Estimated by a model fitted to DFT

Calculations on Ba on Mg's site next to interstitial Li in MgO (Fm-3m) with ML-predicted HSE yield an Eb for Ba_Mg[0] + Liᵢ[+] + 2 e⁻ ⇌ (Ba_Mg-Liᵢ)[−] (energy released on pairing) of 0.16 eV.
With surrogate HSE, we obtain for a complex of vanadium in an interstitial position and vanadium in an interstitial position in Si-I an Eb for neutral defects (energy released on pairing) of 1.5 eV.
With estimated HSE, we obtain for a complex of K in an interstitial position and a B-on-Hf substitution in ferroelectric orthorhombic HfO₂ an Eb for B_Hf[+] + Kᵢ[+] ⇌ (B_Hf-Kᵢ)[2+] (energy released on pairing) of 1.08 eV.
With ML-HSE, we obtain for a complex of a Ta-on-Al substitution and a Mn-on-Al substitution in wurtzite AlN an Eb for Mn_Al[0] + Ta_Al[2+] ⇌ (Mn_Al-Ta_Al)[2+] (energy released on pairing) of 0.21 eV.
Calculations on a complex of a Nb-on-In substitution and a Na-on-In substitution in CuAu-I ordered In₀.₅Ga₀.₅As (P4̄m2) (ordered alloy) with surrogate HSE yield an Eb for Na_In[2−] + Nb_In[2+] ⇌ (Na_In-Nb_In)[0] (energy released on pairing) of 1.12 eV.
Calculations on a complex of an O vacancy defect and a Li-on-Al substitution in sapphire (Al₂O₃) with estimated HSE yield an Eb for Li_Al[2−] + Vac_O[0] ⇌ (Li_Al-Vac_O)[2−] (energy released on pairing) of 0.24 eV.
With surrogate HSE, we obtain for Zn on Mo's site next to interstitial H in 2H-MoS2 (P63/mmc) an Eb for Zn_Mo[−] + Hᵢ[+] ⇌ (Zn_Mo-Hᵢ)[0] (energy released on pairing) of 1.07 eV.
Calculations on a complex of F in an interstitial position and a W-on-In substitution in Ga1 In1 O4 Zn1 (P2/m) (ordered alloy) with surrogate HSE yield an Eb for neutral defects (energy released on pairing) of 2.68 eV.
With ML-estimated HSE, we obtain for a complex of a Te-on-Si substitution and a Ge-on-Si substitution in 4H-SiC (P6₃mc) an Eb for Fermi energy at mid-gap (energy released on pairing) of -0.06 eV.
With surrogate HSE, we obtain for a complex of a Lu-on-Zr substitution and a C-on-O substitution in m-ZrO₂ an Eb for C_O[3+] + Lu_Zr[−] ⇌ (C_O-Lu_Zr)[2+] (energy released on pairing) of 0.84 eV.
Calculations on a complex of F in an interstitial position and Pd at a substitutional site in cubic diamond (C) with surrogate HSE yield an Eb for Pd_C[2+] + Fᵢ[−] ⇌ (Pd_C-Fᵢ)[+] (energy released on pairing) of 3.4 eV.
With ML-estimated HSE, we obtain for a complex of a Mn-on-Ga substitution and a La-on-Ga substitution in hexagonal GaN an Eb for La_Ga[0] + Mn_Ga[−] ⇌ (La_Ga-Mn_Ga)[−] (energy released on pairing) of 0.14 eV.
Calculations on interstitial H next to interstitial vanadium (V, which isn't a vacancy) in α-quartz SiO2 (P3221) with ML-HSE yield an Eb for Fermi energy at the conduction band edge (energy released on pairing) of -0.19 eV.
With ML-estimated HSE, we obtain for a complex of a Fe-on-B substitution and a F-on-N substitution in c-BN an Eb for F_N[0] + Fe_B[−] ⇌ (F_N-Fe_B)[−] (energy released on pairing) of 2.63 eV.
Calculations on a complex of H in an interstitial position and Fe in an interstitial position in beta-Ga₂O₃ (C2/m) with estimated HSE yield an Eb for Fermi level at the host's own trapped hole's level (energy released on pairing) of -0.6 eV.
With estimated HSE, we obtain for a complex of a Sc-on-La substitution and a Sc-on-La substitution in A-La₂O₃ an Eb for Sc_La[−] + Sc_La[0] ⇌ (Sc_La-Sc_La)[−] (energy released on pairing) of 0.15 eV.
With ML-HSE, we obtain for C on N's site next to Sr on Si's site in beta-Si3N4 (P63/m) an Eb for Fermi energy at mid-gap (energy released on pairing) of -0.3 eV.
Calculations on a complex of a Sn-on-In substitution and a Be-on-In substitution in cubic In₂O₃ with estimated HSE yield an Eb for Be_In[−] + Sn_In[+] ⇌ (Be_In-Sn_In)[0] (energy released on pairing) of 0.43 eV.
With ML-HSE, we obtain for a complex of K in an interstitial position and a Li-on-Y substitution in cubic Y₂O₃ (Ia3̄) an Eb for Li_Y[0] + Kᵢ[+] ⇌ (Li_Y-Kᵢ)[+] (energy released on pairing) of 0.95 eV.
Calculations on a complex of Li in an interstitial position and a W-on-Hf substitution in ordered Hf₀.₅Zr₀.₅O₂ (Pc) (ordered alloy) with estimated HSE yield an Eb for W_Hf[3−] + Liᵢ[0] ⇌ (W_Hf-Liᵢ)[3−] (energy released on pairing) of 1.17 eV.
Calculations on a complex of a Se-on-P substitution and a N-on-P substitution in zinc blende GaP (F4̄3m) with surrogate HSE yield an Eb for Fermi energy at the conduction band edge (energy released on pairing) of 0.04 eV.
With ML-estimated HSE, we obtain for a complex of a Nb-on-Ti substitution and a Ca-on-Ti substitution in anatase (TiO₂) an Eb for Ca_Ti[2−] + Nb_Ti[+] ⇌ (Ca_Ti-Nb_Ti)[−] (energy released on pairing) of 0.17 eV.
With ML-HSE, we obtain for Te on Ge's site next to interstitial C in diamond-cubic Ge (Fd-3m) an Eb for Te_Ge[2+] + Cᵢ[−] ⇌ (Te_Ge-Cᵢ)[+] (energy released on pairing) of 0.93 eV.
Calculations on a complex of a C-on-P substitution and an As-on-In substitution in zinc blende InP with ML-HSE yield an Eb for As_In[+] + C_P[−] ⇌ (As_In-C_P)[0] (energy released on pairing) of 0.58 eV.